These calculated values have been blurred a little, so none is exact

At the approximate DFT-HSE06 level, a substitutional Cd impurity at the Ga site next to the Li interstitial (Cd_Ga–Liᵢ) in wurtzite GaN (space group P6₃mc) shows a binding energy (positive if they attract) (Fermi level at mid-gap) of 0.61 eV. At the approximate DFT-HSE06 level, a substitutional Mg impurity at the Al site next to an O monovacancy (Mg_Al–V_O) in rhombohedral LaAlO₃ (space group R3̄c) shows a binding energy (positive if they attract) (Mg_Al(-1) + v_O(0) → Mg_Al–v_O(-1)) of -0.67 eV.